Estimates from a network trained on simulations for possibly hypothetical materials (not first-principles results):

The (100) surface of RbTmCdTe3 (C2/c) (from the bulk band edges) was studied in ML-HSE06 (remark: 4f levels left out), where its ionization energy equals 3.95 eV.
orthorhombic CNTSe (P2_12_12_1, #19) was studied in ML-r²SCAN (remark: without LO-TO splitting), where its highest-frequency Γ mode without LO–TO splitting equals 252 cm⁻¹.
amorphous Nb0.35Ag0.31Sb0.17Se0.17 was studied in ML-r²SCAN (remark: a learned potential made the glass), where its zero-frequency dielectric constant equals 21.9.
monoclinic SrInNiTaO6 (Cm, #8) was studied in ML-r2SCAN+U, where its CBM effective mass equals 0.56 m0.
Iodine on the tellurium site in tetragonal ordered Mg0.4Cd0.6Te0.2S0.8 (I-4m2, #119) was studied in an ML model of the study of a defect (r2SCAN+rVV10, against HSE06's band edges, with one trapped carrier's self-interaction removed) (remark: further charges may be stable), where its defect formation energy E_f (EF at midgap, most favorable chemical potentials) equals 0.15 eV.
triclinic C17H38N4O3 (P1, #1) was studied in ML-r2SCAN+rVV10, without spin-orbit coupling, averaged at 300 K, over all directions, where its average hole effective mass equals 13.1 m0.
Within ML-HSE06, boron on the silicon site in titanite (calcium titanium silicate) (C2/c, #15) (remark: further charges may be stable) is found to have a charge-state transition level (0/+) referenced to the VBM of 1.17 eV.
monoclinic LuPdRh2S8 (C2/m, #12) was studied in ML-r²SCAN, where its formation enthalpy equals -0.74 eV/atom.